Surrogate-model predictions

{"compound": "cubic RhSi(100) on a C40 TaGe₂(101̄0) substrate", "method": "estimated r2SCAN+rVV10", "W_sep [J/m²]": 2.7}
{"compound": "Hf(0001) on an Y-ended aluminium diboride-type YB₂(112̄1) substrate", "method": "estimated r2SCAN+rVV10", "remark": "this method has passed no lab check, and failed one on pairs that react", "W_sep [J/m²]": 2.36}
{"compound": "cubic YZn(110) on an orthorhombic Y₄C₅(010) substrate", "method": "estimated r2SCAN+rVV10", "W_sep [J/m²]": 2.57}
{"compound": "monoclinic Ta₂O₅(100) on a TiO₂(110) (P4₂/mnm) substrate", "method": "estimated r2SCAN+rVV10", "W_sep [J/m²]": 1.02}
{"compound": "Fd-3m MgAl2O4(110) on Fm-3m KH(110)", "method": "estimated r2SCAN+rVV10", "W_sep [J/m²]": 1.01}
{"compound": "MAX-phase Ti₂AlN(0001) on a rhombohedral Y₂C(101̄4) substrate", "method": "estimated r2SCAN+rVV10", "W_sep [J/m²]": 2.69}
{"compound": "pyrite-type PdSb₂(111) on a rhombohedral MgB₉N(0001) substrate", "method": "estimated r2SCAN+rVV10", "remark": "this method failed a lab check: work of separation", "W_sep [J/m²]": 2.08}
{"compound": "orthorhombic Nb₂C(011) on a bcc Cr(110) substrate", "method": "estimated r2SCAN+rVV10", "W_sep [J/m²]": 3.11}
{"compound": "Be(0001) on a wurtzite-type BeO(112̄0) substrate", "method": "estimated r2SCAN+rVV10", "remark": "this method failed a lab check: a work of adhesion's change between two substrates", "W_sep [J/m²]": 0.57}
{"compound": "Li(110) on a Sn-ended orthorhombic perovskite-type CaSnO₃(010) substrate", "method": "estimated r2SCAN+rVV10", "remark": "this method failed a lab check: a work of adhesion's change between two substrates", "W_sep [J/m²]": 3.14}
{"compound": "tetragonal TiH₂(101) on a L12 NbIr₃(110) substrate", "method": "estimated r2SCAN+rVV10", "W_sep [J/m²]": 4.26}
{"compound": "orthorhombic Nb₂B₃(010) on a cubic MnS(100) substrate", "method": "estimated r2SCAN+rVV10", "remark": "this method failed a lab check: work of separation", "W_sep [J/m²]": 2.1}